Task: estimate the ML-r2SCAN meta-GGA result for MnPt4Zn3 [Pmmm].
Answer: plasma frequency 4.7 eV

Q: What does ML-r2SCAN meta-GGA give for CdNi<sub>4</sub>Ba [F-43m]?
A: The plasma frequency is 3.0 eV.

Q: What does ML-r2SCAN meta-GGA give for IrCo<sub>2</sub>Fe [Pmmm]?
A: The plasma frequency is 5.3 eV.

Q: What does ML-r2SCAN meta-GGA give for HfZr2Rh5Ge2 [P-4m2]?
A: The plasma frequency is 3.5 eV.

Task: estimate the ML-r2SCAN meta-GGA result for Er8Hf3GaSe16 [C2/m].
Answer: plasma frequency 1.8 eV

Q: What does ML-r2SCAN meta-GGA give for Rh<sub>3</sub>Nb<sub>2</sub>Ti [Cmmm]?
A: The plasma frequency is 5.0 eV.

Task: estimate the ML-r2SCAN meta-GGA result for Ba2As4Sn3Ti [P-4m2].
Answer: plasma frequency 3.8 eV

Q: What does ML-r2SCAN meta-GGA give for Sm2Ti9Ge3Rh13 [I-43m]?
A: The plasma frequency is 2.0 eV.

Q: What does ML-r2SCAN meta-GGA give for Mg<sub>2</sub>VB<sub>4</sub> [Immm]?
A: The plasma frequency is 3.9 eV.

Task: estimate the ML-r2SCAN+rVV10 result for Ba<sub>2</sub>CoSiBi<sub>4</sub> [Amm2].
Answer: plasma frequency 2.9 eV

Q: What does ML-r2SCAN meta-GGA give for NbCuRh [P4/nmm]?
A: The plasma frequency is 4.6 eV.

Q: What does ML-r2SCAN meta-GGA give for Y3MgCuAu2In2 [Amm2]?
A: The plasma frequency is 3.8 eV.

Task: estimate the ML-r2SCAN meta-GGA result for Ga<sub>4</sub>Fe<sub>5</sub>Nb [P1].
Answer: plasma frequency 1.9 eV

Task: estimate the ML-r2SCAN meta-GGA result for CuPd<sub>4</sub>Sr<sub>2</sub>Sb<sub>3</sub> [P-4m2].
Answer: plasma frequency 4.2 eV

Task: estimate the ML-r2SCAN meta-GGA result for PtPd<sub>2</sub>Ti [Cmcm].
Answer: plasma frequency 2.7 eV

Q: What does ML-r2SCAN+rVV10 give for Ca3Y2MnTe6 [C2/c]?
A: The plasma frequency is 2.1 eV.